Surrogate-model predictions

ML-HSE06 run on cubic GaSb, Si on Sb's site next to Zr on Ga's site finished: binding energy associated with Si_Sb(-1) + Zr_Ga(+1) → Si_Sb–Zr_Ga(0) = 0.36 eV
ML-predicted HSE06 run on 4H-SiC (P63mc), complex of Te at a Si site and a Be interstitial (remark: shallow levels aren't counted) finished: position of the +4/+2 level above the VBM = 0.74 eV
surrogate HSE06 run on rock-salt MgO, nearest-neighbor pair of N substituting for O and C in place of one O atom (remark: shallow levels aren't counted) finished: E(-1/-2) − E_VBM = 4.53 eV
ML-predicted HSE06 run on hexagonal La2O3, Si_La substitution beside a Si_La substitution (remark: shallow levels aren't counted) finished: 0/-2 thermodynamic level (from VBM) = 4.7 eV